Learned estimates of DFT results for materials that may not exist:

[ML-r²SCAN] Ca2WIrO6 (space group P-1): formation energy with spin-orbit coupling = -2.35 eV/atom
[ML-r²SCAN] W4MoRu5 (space group P4/mmm): reflectance (650 nm) = 61.8 %
[ML-r2SCAN+U shifted to the HSE06 gap] Ni(BF₄)₂ (space group C2/c): birefringence at long wavelengths = 0.0146
[ML-r²SCAN] VSCl (space group F4̄3m): electron Frohlich coupling = 0.67